| Formula | Symmetry | Theory | Estimated bandgap energy [eV] |
|---|---|---|---|
| orthorhombic AlZr8MgO10F8 | Pmm2, no. 25 | ML-DFT (r2SCAN) | 0.00 |
| triclinic PbNa3CsS4 | P-1, no. 2 | ML-DFT (r2SCAN) | 1.90 |
| hexagonal SnNi2NaTe2 | P-6m2, no. 187 | ML-DFT (r2SCAN) | 0.00 |
| orthorhombic GaCo3Zn4 | Pmmm, no. 47 | ML-DFT (r2SCAN) | 0.00 |
| orthorhombic Sn3YLa2 | Pmm2, no. 25 | ML-DFT (r2SCAN) | 0.00 |
| triclinic SnCs4SiSe6 | P-1, no. 2 | ML-r²SCAN+rVV10 | 2.25 |
| trigonal CoSi2Sn | P-3m1, no. 164 | ML-r²SCAN+rVV10 | 0.00 |
| triclinic ZnCuH18C10N4O10 | P-1, no. 2 | ML-DFT (r2SCAN) | 1.82 |
| monoclinic Ir14CuGa7Ca4Ba14 | Pm, no. 6 | ML-DFT (r2SCAN) | 0.00 |
| CaCu4In8 | I4/mmm | ML-DFT (r2SCAN) | 0.00 |
| trigonal Co2MgO6 | P-31m, no. 162 | ML-r²SCAN+U | 0.09 |
| BaSc2HfO6 | C2/c | ML-DFT (r2SCAN) | 4.63 |
| Ni6CrBi | P4/mmm | ML-DFT (r2SCAN) | 0.00 |
| CaAu7TiSb7F48 | P21212 | ML-r²SCAN+rVV10 | 1.44 |
| BaZnSb2O5 | Pnma | ML-r²SCAN+U | 2.77 |
| orthorhombic Y5PS4 | Immm, no. 71 | ML-DFT (r2SCAN) | 0.00 |